Estimates from a network trained on simulations for possibly hypothetical materials (not simulated directly):

[ML-GW (G0W0@r2SCAN)] Ba3Mg3In2Se6S9 (P1): estimated band gap = 2.94 eV
[ML-HSE] KAu2Zn2 (I4/mmm): estimated band gap = 0.00 eV
[ML-HSE] Ca2WGe2O8 (Cmc21): estimated band gap = 1.95 eV
[ML-HSE] PtGa2V2Te7 (P3m1): estimated band gap = 0.64 eV
[ML-HSE] GaB3 (P-43m): estimated band gap = 0.66 eV
[ML-HSE] CuSbOS (P4/nmm): estimated band gap = 1.12 eV
[ML-HSEsol] InAl3P4 (P-43m): estimated band gap = 2.39 eV
[ML-DD-r2SCANH with spin-orbit coupling] C26H16F8P2 (P-1): estimated band gap = 5.56 eV
[ML-HSE] CeScO3 (Pnma): estimated band gap = 3.84 eV
[ML-HSE] K5LiBr6 (C2/m): estimated band gap = 5.65 eV
[an ML model of an optimally tuned hybrid with spin-orbit coupling] In7S10 (R32): estimated band gap = 3.15 eV
[ML-HSE] Ca2MnV2O8·2H2O (P-1): estimated band gap = 3.42 eV